Surrogate-model predictions for materials that may not exist

ordered LaGa0.5Al3.5 in P4mm by ML-DFT (r2SCAN) => B0 74 GPa
Al21Ga3Co8Pt16 in P4/mmm by ML-DFT (r2SCAN) => B0 186 GPa